Learned estimates of DFT results (not first-principles results):

| formula | symmetry | system | method | remark | result |
|---|---|---|---|---|---|
| amorphous SiO<sub>2</sub>/HfO<sub>2</sub> with a mixed-oxide dipole layer (50% P, 50% Tc) | - | - | ML-r2SCAN meta-GGA | a learned potential made the glass; this method failed a lab check; the HfO2 is largely crystalline | ΔVt -0.349 V |
| rubidium niobium oxide Rb<sub>3</sub>NbO<sub>4</sub> | Pnma | - | ML-r2SCAN meta-GGA | - | bulk modulus B 28.6 GPa |
| cubic SrTe(100)/tetragonal Mo<sub>2</sub>B(001) interface | - | - | ML-r²SCAN+rVV10 | this method failed a lab check | work of interfacial separation 1.61 J m-2 |
| MnO<sub>4</sub>Sb | Pnc2 | neutral manganese vacancy (V<sub>Mn</sub>), Mn-rich | ML-r²SCAN+U | - | defect formation energy 6.85 eV |
| Pd<sub>3</sub>Mg<sub>7</sub> intermetallic | C2/m | (310) slab | ML-r2SCAN meta-GGA | - | γ<sub>surf</sub> 1.06 J m-2 |
| amorphous S79La21 oxide | - | - | an ML model of a learned potential | - | density 3.44 g cm⁻³ |
| Fr<sub>2</sub>SnBi<sub>2</sub> intermetallic | Ibam | - | ML-HSE06 hybrid DFT | - | high-frequency dielectric constant 8.1 |
| amorphous tin-silver-germanium-tellurium (47 at.% Sn, 3 at.% Ag, 40 at.% Ge and 10 at.% Te) | - | - | ML-r2SCAN meta-GGA | a learned potential made the glass | static dielectric constant 29.4 |
| tetragonal ScVO<sub>4</sub>(101)/monoclinic ScAl<sub>3</sub>N<sub>4</sub>(010) [wurtzite (11-20)] heterojunction | - | - | ML-r²SCAN+rVV10 with HSE06 band edges | - | E<sub>v</sub>(ScVO<sub>4</sub>) - E<sub>v</sub>(ScAl<sub>3</sub>N<sub>4</sub>) -1.87 eV |
| BaIn2Se4 | Pnma | - | ML-r2SCAN meta-GGA | - | clamped-ion permittivity ε<sub>∞</sub> computed with the r2SCAN functional 7.70 |
| C<sub>8</sub>H<sub>4</sub>N<sub>2</sub>O<sub>2</sub> | P2<sub>1</sub>/c | carbon vacancy (V<sub>C</sub>) | ML-r²SCAN with HSE06 band edges | further charges may be stable | (0/-) level relative to the valence band maximum 2.80 eV |
| Pd<sub>3</sub>Pb deposited on InP(110) | - | - | ML-r2SCAN meta-GGA | - | interface energy per unit area 0.08 J m-2 |
| Y<sub>x</sub>Bi<sub>1−x</sub>ScO<sub>3</sub> (x = 0.5)/KTaO<sub>3</sub> interface, strained to BaZrO<sub>3</sub> (001) | - | - | an ML model of a dielectric-dependent hybrid with spin–orbit coupling | this method failed a lab check | E<sub>v</sub>(Y<sub>0.5</sub>Bi<sub>0.5</sub>ScO<sub>3</sub>) - E<sub>v</sub>(KTaO<sub>3</sub>) 0.44 eV |
| Cu3Si | Fm-3m | (331) surface | ML-r2SCAN meta-GGA | - | WF 4.70 eV |
| monoclinic CuAl(11-2)/rhombohedral GeTe(11-20) stack | - | - | ML-r²SCAN+rVV10 with HSE06 band edges | this method failed a lab check | Schottky barrier to the conduction band 0.55 eV |
| lanthanum rhodium silicide La<sub>2</sub>RhSi<sub>2</sub> | C2/m | (710) slab | ML-r2SCAN meta-GGA | - | γ<sub>surf</sub> 0.98 J m-2 |